Estimated by a model fitted to DFT

[ML-predicted HSE06 hybrid DFT] HfO2 (space group Pca21), Nb on Hf's site next to interstitial Mn (remark: shallow levels aren't counted): transition level above valence band (0/-1) = 4.39 eV